Estimates for ideal, clean interfaces

| Compound | Theory | Remark | Ideal work of separation (W_sep) [J/m2] |
|---|---|---|---|
| P42/mnm IrO2(110) on Fm-3m YP(100) | ML-r2SCAN+rVV10 | - | 2.02 |
| SiTe₂(0001) (P3̄m1)/SrY₂O₄(100) (Pnma) | ML-r2SCAN+rVV10 | this method failed a lab check: work of separation | 0.44 |
| NaBr(100) (Fm3̄m)/FeSe₂(101) (Pnnm) | ML-r2SCAN+rVV10 | - | 0.45 |
| LaSn₃(100) (Pm3̄m)/Yb(111) (Fm3̄m) | ML-r2SCAN+rVV10 | - | 2.04 |
| Li(110) (Im3̄m)/NaBr(100) (Fm3̄m) | ML-r2SCAN+rVV10 | this method failed a lab check: work of separation | 0.32 |
| SrCN₂(011̄2) (R3̄m)/Pr₂O₃(110) (Ia3̄) | ML-r2SCAN+rVV10 | - | 1.23 |
| VB(001) (Cmcm)/SrGa₄(101) (I4/mmm) | ML-r2SCAN+rVV10 | - | 3.34 |
| P63/mmc Ti3SiC2(0001) on P42/mnm Bi2MgO6(101) | ML-r2SCAN+rVV10 | this method failed a lab check: work of separation | 7.59 |
| PtGe₂(110) (Pnnm)/MgAl₂O₄(110) (Fd3̄m) | ML-r2SCAN+rVV10 | this method failed a lab check: work of separation | 1.04 |
| MnPt(001) (P4/mmm)/Cu₃TaS₄(100) (P4̄3m) | ML-r2SCAN+rVV10 | this method failed a lab check: work of separation | 1.66 |
| ErAs(100) (Fm3̄m)/LaOS(201) (Cmce) | ML-r2SCAN+rVV10 | this method failed a lab check: work of separation | 1.13 |
| Pm-3m SrTl(110) on P-3m1 SrMg2Sb2(0001) | ML-r2SCAN+rVV10 | this method failed a lab check: work of separation | 0.9 |
| I41/amd Zr9S2(001) on Fm-3m Rh(100) | ML-r2SCAN+rVV10 | - | 5.44 |
| TiSb₂(101) (I4/mcm)/GaN(112̄0) (P6₃mc) | ML-r2SCAN+rVV10 | this method failed a lab check: work of separation | 1.54 |
| R-3c Ni3C(10-14) on Fm-3m Ir(111) | ML-r2SCAN+rVV10 | - | 4.37 |
| P63mc MoN(10-10) on Pm-3m Pd3Sn(100) | ML-r2SCAN+rVV10 | - | 3.31 |